Values estimated by a neural network for real and hypothetical materials (not first-principles results)

ML-r2SCAN run on tetragonal MgAgSb (P4/nmm) finished: modulus of rigidity (G) = 18.1 GPa
ML-r2SCAN run on CsSc4SnO2Te2 (P-3m1) finished: modulus of rigidity (G) = 23.7 GPa
ML-r2SCAN run on hexagonal Pt2CuSi4 (P-6m2) finished: modulus of rigidity (G) = 41.2 GPa
ML-r2SCAN run on tetragonal RhPdPt6 (P4/mmm) finished: modulus of rigidity (G) = 77 GPa
ML-r2SCAN+rVV10 run on orthorhombic Cs4Na3CaSbTe3 (Cmce) finished: modulus of rigidity (G) = 9.0 GPa
ML-r2SCAN run on Hf3GaAl3Sn2 (P-62m) finished: modulus of rigidity (G) = 42.6 GPa
ML-r2SCAN run on Tl8Ru8O27 (P-4m2) finished: modulus of rigidity (G) = 84 GPa
ML-r2SCAN run on hexagonal Re4OsC (P-6m2) finished: modulus of rigidity (G) = 245 GPa
ML-r2SCAN run on tetragonal Mg2ZrO4 (P4_122) finished: modulus of rigidity (G) = 70 GPa
ML-r2SCAN run on hexagonal Al2CS (P6_3/mmc) finished: modulus of rigidity (G) = 57 GPa
ML-r2SCAN run on cubic Ti7S8 (Fm-3m) finished: modulus of rigidity (G) = 68 GPa
ML-r2SCAN+rVV10 run on monoclinic La4Sc2GeSb2Se3 (Cm) finished: modulus of rigidity (G) = 39.4 GPa
ML-r2SCAN run on tetragonal TiVMnN (I4mm) finished: modulus of rigidity (G) = 123 GPa
ML-r2SCAN+rVV10 run on orthorhombic BaCa2Ir (Cmcm) finished: modulus of rigidity (G) = 13.6 GPa
ML-r2SCAN+rVV10 run on triclinic NSe2 (P-1) finished: modulus of rigidity (G) = 5.1 GPa
ML-r2SCAN run on rhombohedral Co5Ga2Ge2 (R-3m) finished: modulus of rigidity (G) = 73 GPa